Properties predicted by machine learning for real and hypothetical materials.

amorphous Ti0.9Y0.1O1.95 on AlGaAs2 was studied in ML-r2SCAN with hybrid band edges (remark: a learned potential made the glass; this method failed a lab check), where its conduction band offset ΔEc (positive if lower in AlGaAs2) equals -0.1 eV.
amorphous SiO2/HfO2 with an oxide layer of 75% Dy and 25% Rb was studied in ML-r2SCAN (remark: a learned potential made the glass; this method failed a lab check; the HfO2 is largely crystalline), where its Vt shift equals -0.80 V.
trigonal Cr4Ca3Se2O21 (space group P312, trigonal) was studied in ML-r2SCAN, where its bulk elastic modulus equals 57 GPa.
Within ML-HSE06, a zirconium-on-nitrogen antisite defect in tetragonal Zr2N2Po (space group P42/nmc, tetragonal) (remark: further charges may be stable) is found to have an acceptor ionization energy (1-/0) of 1.0 eV.
Within ML-r2SCAN+U and HSE06, monoclinic MnTlNa2O4 (space group P2/m, monoclinic) is found to have a static dielectric constant κ of 13.
A (301)-oriented surface of tetragonal Pt5Ir4 (space group I4/mmm, tetragonal) was studied in ML-r2SCAN, where its work function equals 5.7 eV.
Within ML-r2SCAN+rVV10, a-Ge-Se-Ga (38 at.% Se and 24 at.% Ga, balance Ge) (remark: a learned potential made the glass) is found to have a formation energy E_f of -0.2 eV per atom.
Within ML-HSE06, trigonal ZrPbI6 (space group P-31c, trigonal) is found to have a predicted band gap of 2.6 eV.